A fitted model's guesses for materials that may not exist (not simulated directly).

Compound  Symmetry  Case  Theory  Remark  Result
C$_8$H$_4$N$_2$  Pmn2$_1$  -  ML-DFT-HSE06  -  high-frequency dielectric constant ε$_∞$ 3.1
Ca1 Fe1 O4  I4$_1$/amd  (001) surface, from the bulk band edges  ML-DFT-HSE06  -  ionization potential 7.8 eV
amorphous Se40Ga35Y25 oxide  -  -  ML-DFT-r2SCAN  a learned potential made the glass  energy of formation per atom -2.3 eV/atom
Ag2 Bi1 Ni2 O12 V3  I4$_1$/acd  -  ML-r2SCAN+U  -  estimated bandgap energy 2.4 eV
Hg impurity in Co at T = 700 K  -  -  ML-DFT-r2SCAN  -  Gibbs energy of GB segregation -0.7 eV
B6 O12 Te1  R-3  -  ML-DFT-r2SCAN  -  shear modulus of elasticity 23 GPa
Al1 Au14 Mn1  P4/mmm  (001) surface  ML-DFT-r2SCAN  -  work function 5.0 eV
bixbyite Ga$_2$O$_3$  -  gallium vacancy defect (Vac$_{\mathrm{Ga}}$)  ML-DFT-HSE06  further charges may be stable  trap level E$_t$ − E$_v$ (+1/0) 1.6 eV
Cr3 Hf4 O14 Te1  R-3m  -  ML-DFT-r2SCAN  -  optical dielectric constant calculated with r2SCAN 5.9
Ir1 La1 Rh3  Pbcm  -  ML-DFT-r2SCAN  -  K$_0$ 183 GPa
LiZn$_3$HC$_2$O$_8$  C2/c  -  ML-evGW0  -  estimated bandgap energy 7.2 eV
Cd3BeS4  P-43m  Ag on Cd's site  ML-r2SCAN with HSE06 band edges  further charges may be stable  acceptor ionization energy (0/−1) 1.0 eV
BaSrZn2O2Te2  P3m1  Li on Sr's site, in the growth that favours it most  ML-r2SCAN with HSE06 band edges  further charges may be stable  energy of defect formation with the Fermi level at the gap centre 1.0 eV
Ge3 N8 Sr8  C2/m  (20-1) surface  ML-DFT-r2SCAN  -  work function 2.4 eV
Al1 Ni7  P3  (11-21) surface  ML-DFT-r2SCAN  -  work function 4.9 eV
amorphous Al58Si32Sc10 oxide  -  -  ML-DFT-r2SCAN  a learned potential made the glass  low-frequency dielectric constant 8
Bi5 Sc4 Zn1  P4/mmm  -  ML-DFT-r2SCAN  -  enthalpy of formation -0.5 eV/atom
Ca3Cd3PdO8  R-3m  -  ML-DFT-HSE06  -  estimated bandgap energy 2.9 eV
Bi2 Co1 O6 Sn1  Pc  -  ML-r2SCAN+U  -  electron effective mass m* 1.0 m_e
Y2Al2Ge  P3m1  (0001) surface  ML-RPBE  -  DFT-RPBE adsorption energy E$_{ads}$ of H -0.6 eV
La2UP8PdRu8  I-4m2  -  ML-DFT-r2SCAN  -  plasma frequency 2.3 eV
Fm-3m Xe(110) on P-421m BaSe3(100)  -  -  ML-r2SCAN+rVV10  this method failed a lab check  W$_{sep}$ 0.2 J/m²
S7 Sr8 Te1  P3$_2$21  (0001) surface, from the bulk band edges  ML-DFT-HSE06  -  ionization potential 5.2 eV
RhSn/AlGaN$_2$(10-10) stack  -  -  ML-r2SCAN with HSE06 band edges  this method failed a lab check  E$_c$ − E$_F$ at the interface 2.2 eV
Au  Fm-3m  dilute Ru solute  ML-DFT-r2SCAN  -  dissolution energy from the elemental solute 1.4 eV
Cu3 Ga1 Li2  R-3m  (01-12) surface  ML-DFT-r2SCAN  -  surface formation energy 1.1 J/m²
non-crystalline InBaAlO$_x$N$_y$ (In:Ba:Al = 69:24:7, O:N = 39:61)  -  -  ML-r2SCAN with HSE06's shift  a learned potential made the glass; this method failed a lab check  estimated Tauc band gap 1.8 eV
non-crystalline Al$_{0.44}$Sr$_{0.34}$La$_{0.22}$O$_{1.33}$  -  -  ML-r2SCAN+rVV10  a learned potential made the glass  volumetric mass density 4.4 g/cm³
C2 Ge1 La2 Mo1 O12  P321  -  ML-DFT-r2SCAN  -  high-frequency dielectric constant ε$_∞$ 3.6
Pd  Fm-3m  dilute Ca impurity  ML-DFT-r2SCAN  -  dissolution energy from the elemental solute -1.9 eV
S1 Se1 W1  P-6m2  at 300 kelvin  ML-r2SCAN+rVV10  -  lattice thermal conductivity without isotope scattering 88 W/m·K
interface of Al$_{0.75}$Ga$_{0.25}$As$_{0.1875}$P$_{0.8125}$ with GaAsP (P content 87.5%), strained to Al$_{0.3125}$Ga$_{0.6875}$As (001)  -  -  ML-HSE06 + spin-orbit coupling  this method failed a lab check  conduction band offset E$_c$(GaAs$_{0.125}$P$_{0.875}$) − E$_c$(Al$_{0.75}$Ga$_{0.25}$As$_{0.1875}$P$_{0.8125}$) 0.2 eV